Properties predicted by machine learning for possibly hypothetical materials

ML-r²SCAN run on Tb2GaTe [Cmcm], (312) facet finished: E_surf = 0.76 J/m²
ML-r²SCAN run on Ni5Ga3 contact on Si (111), with segregated Zn finished: interfacial energy = 0.24 J/m²
ML-r²SCAN+rVV10 run on Ca(OH)2 bilayer (remark: this method failed a lab check) finished: work of separation W_sep = 0.461 J/m²
ML-r²SCAN+rVV10 run on amorphous Cu63In24Zn13 oxide (remark: a learned potential made the glass) finished: tensile modulus = 85 GPa
ML-r²SCAN+rVV10 run on Pt2Si (100)/TiN (100) junction (remark: this method failed a lab check) finished: W_sep = 1.76 J/m²
ML-HSE06 + SOC run on Si0.5625Ge0.4375/Si0.46875Ge0.40625Sn0.125 on Ge(001) (remark: this method failed a lab check) finished: hole barrier from Si0.5625Ge0.4375 into Si0.46875Ge0.40625Sn0.125 = -0.11 eV
ML-r²SCAN with HSE06's shift run on amorphous (La0.42B0.38Sc0.2)2O3 (remark: a learned potential made the glass; this method failed a lab check) finished: estimated Tauc gap energy ET = 5.86 eV
ML-r²SCAN run on W3Cr3Pt4 [Amm2] finished: estimated VBM–CBM gap = 0.00 eV
ML-r²SCAN run on LaNiAg2 [Cmcm] finished: plasma energy = 3.62 eV
ML-r²SCAN+rVV10 run on Al2TaTe4 [P-3m1], (01-13) facet finished: E_surf = 0.25 J/m²
ML-r²SCAN+U run on Ba2CeCu4O8 [Cmmm] finished: shear modulus = 52 GPa
ML-r²SCAN+rVV10 with HSE06 band edges run on monolayer WS2 on Ti3C2Cl2 (remark: this method failed a lab check) finished: Ec − EF at the interface = 0.83 eV